# Approximate values from a learned model for known or invented materials

Crystal & Symmetry & Theory & ε″ (interband, 1.25 eV) \\
\hline
Pd4Ag3As2 & P-3m1 & ML-DFT (r2SCAN) & 21.9 \\